These calculated values have been blurred a little, so none is exact.

If you need the binding energy (positive if they attract) (Ta_Hf(+1) + v_Hf(-2) → Ta_Hf–v_Hf(-1)) for the (Vac$_{Hf}$ + Ta$_{Hf}$) complex in HZO (Pc, ordered arrangement of the alloy atoms) (remark: v_Hf can rearrange into a lower defect), approximate r2SCAN gives 0.60 eV.
The approximate HSE06 + spin-orbit coupling number for the electron barrier from the first layer into the second of an InP$_{0.3125}$As$_{0.6875}$/AlSb$_{0.9375}$As$_{0.0625}$ heterostructure on a (001) GaSb substrate is about 1.14 eV.
The approximate HSE06 functional places the binding energy (positive if they attract) (between neutral defects) for the (O$_{i}$ + O$_{i}$) complex in zinc-blende SiGe (ordered arrangement of the alloy atoms) at 0.72 eV.
In this work, the migration barrier (within the (0 0 1) plane) for Pt interstitial migration in lanthanum oxide (P-3m1, hexagonal, q=0) at the approximate HSE06 level is about 1.0 eV.
If you need the transition level above valence band (+2/+1) for the (Y$_{Hf}$ + Al$_{Hf}$) complex in ferroelectric orthorhombic hafnium oxide (remark: the host may rearrange around Al_Hf–Y_Hf(+2); the host may rearrange around Al_Hf–Y_Hf(+1)), approximate HSE06 gives about 0.59 eV.
System: titanium containing dissolved chromium at 450 kelvin; functional: approximate r2SCAN; free energy of segregation to grain boundaries: -0.24 eV.
If you need the work of separation for I4/mmm Pt$_2$Si(112) covered by P-3m1 Sc$_2$C(0001), approximate r2SCAN+rVV10 gives 3.98 J/m².
Density functional theory with approximate HSE06 puts the transition level below conduction band (-1/-2) for the (S$_{C}$ + N$_{C}$) complex in diamond (carbon) (remark: N_C–S_C(-1) has rearranged away from the named sites; N_C–S_C(-2) has rearranged away from the named sites; at or just beyond a band edge in HSE06) at 0.15 eV.
We report the approximate r2SCAN free energy of segregation to grain boundaries for ruthenium containing dissolved platinum at 900 kelvin as about -0.19 eV.
Entry for a Ge/In$_{0.25}$Al$_{0.75}$As$_{0.375}$P$_{0.625}$ heterostructure on a (110) Ge substrate (remark: this method failed a lab check: barrier for electrons): approximate HSE06 + spin-orbit coupling electron barrier from the first layer into the second = about 0.2 eV.
The shift of the electron barrier that approximate HSE06 + spin-orbit coupling assigns to Sb for Si in the film (site 1, with 1 Ti and 3 Si as neighbours) at a contact of amorphous Ti0.50Si0.50 on Si, sample 4 is 0.01 eV.
Note on Zr interstitial migration in zinc selenide (q=+2, unpaired electrons: 2) (remark: The search reached its limit of time before it had tried every likely hop, so a lower path is likelier than usual; If the spin changes on the way, to 0 unpaired electrons, the barrier in r2SCAN could be as low as 0.74 eV; If the spin changes on the way, to 0 unpaired electrons, the barrier in HSE06 could be as low as 0.90 eV): migration barrier (in all three dimensions) with approximate HSE06 is 1.9 eV.
For a vertical SnS/MoSe$_2$ heterostructure of monolayers, the electron barrier from the lower sheet into the upper expected from approximate r2SCAN+rVV10 with HSE06 band edges is about 0.5 eV.
We consider Fe on Ga's site next to interstitial Be in wurtzite GaN (P63mc), for which the approximate HSE06 transition level below conduction band (+1/0) is 0.39 eV.
With the approximate r2SCAN+rVV10 with HSE06 band edges functional, the electron barrier from the lower sheet into the upper for PdS2 on PtS2 works out to 0.4 eV.
System: InP/In0.875Ga0.125As on InAs0.1875P0.8125(001); functional: approximate HSE06 + spin-orbit coupling; electron barrier from the first layer into the second: about -0.49 eV.
